Surrogate-model predictions

ML-predicted HSE06 predicts that Ge on Si's site next to Te on N's site in β-Si3N4 has an energy lowering upon pairing, Ge_Si(0) + Te_N(+2) → Ge_Si–Te_N(+2) of 0.29 eV. ML-estimated HSE06 gives a single Mn atom replacing W adjacent to a single S vacancy in 2H-WS2 (P63/mmc) (remark: shallow levels aren't counted) a 0/-1 thermodynamic level (from VBM) of 0.84 eV. ML-predicted HSE06 predicts that an interstitial N atom and Ga substituting for La side by side in rhombohedral LaAlO3 (R-3c) has an energy gain upon Ga_La(+2) + N_i(+3) → Ga_La–N_i(+5) of 1.66 eV. estimated HSE06 gives the Cl_O-C_i complex in wurtzite ZnO an energy released by the reaction Cl_O(+1) + C_i(0) → Cl_O–C_i(+1) of -0.19 eV. ML-HSE06 predicts that a single Si vacancy immediately neighbouring Sn on the Si sublattice in α-quartz SiO2 (remark: shallow levels aren't counted) has a thermodynamic 0/-1 level above the valence band of 3.19 eV. ML-predicted HSE06 gives Ta on the Hf sublattice and substitutional Mo on the Hf site on neighbouring sites in polar orthorhombic HfO2 (remark: shallow levels aren't counted) a +1/0 charge-state transition energy above the VBM of 4.34 eV. estimated HSE06 predicts that the Be_C-Cr_i pair in diamond (C) has a binding energy (positive if they attract) (Be_C(-2) + Cr_i(+1) → Be_C–Cr_i(-1)) of 3.57 eV. ML-estimated HSE06 predicts that Ag on Ga's site next to Se on N's site in wurtzite GaN (P63mc) has a charge-conserving binding energy for Ag_Ga(0) + Se_N(+1) → Ag_Ga–Se_N(+1) of 0.55 eV.